Predictions of a model fitted to DFT for possibly hypothetical materials

With ML-DFT (r2SCAN), we obtain for neutral V_Ga in TaNiGaIr in Pmmm (Ga-rich limit) a formation energy of 1.38 eV.
Calculations on neutral V_O in Sm2Zr3GeO11 in Cmc21 (O-rich limit) with ML-DFT (r2SCAN) yield a formation energy of 4.08 eV.
Calculations on neutral V_H in C6H12N2S4 in C2/m (H-rich limit) with ML-r2SCAN+rVV10 yield a formation energy of 1.55 eV.
Calculations on a neutral Sb vacancy in Ga3AlSb4 in P-43m (Sb-rich) with ML-r2SCAN+rVV10 yield a formation energy of 3.50 eV.